Estimated by a model fitted to DFT

polar orthorhombic HfO2, Be on the Hf site beside Al in place of one Hf atom by estimated HSE06 => binding energy when E_F lies at mid-gap 0.05 eV
cubic Y2O3 [Ia-3], substitutional N on the O site directly beside substitutional B on the Y site by estimated HSE06 => energy released by the reaction B_Y(0) + N_O(-1) → B_Y–N_O(-1) 0.66 eV
α-quartz SiO2, nearest-neighbour pair of the C_Si substitutional defect and one Li atom in an interstitial position by ML-estimated HSE06 => E_B (neutral) 1.89 eV
4H-SiC, B on C's site next to Sn on Si's site by surrogate HSE06 => fixed-charge binding energy (q = +1) 0.61 eV
monoclinic ZrO2, complex of C replacing an O atom and In replacing a Zr atom by surrogate HSE06 => equilibrium binding energy at the conduction band's bottom -0.18 eV
C [Fd-3m], Ge_C-V_C pair by ML-HSE06 => binding energy for Ge_C(0) + v_C(-1) → Ge_C–v_C(-1) 6.71 eV
hexagonal La2O3, nearest-neighbour pair of Ta at a site normally held by La and Ge on the La sublattice by ML-HSE06 => binding energy (positive if they attract) (Ge_La(-3) + Ta_La(+1) → Ge_La–Ta_La(-2)) 0.99 eV
rhombohedral LaAlO3, W_Al-V_Al complex by ML-HSE06 => binding energy evaluated at mid-gap 1.67 eV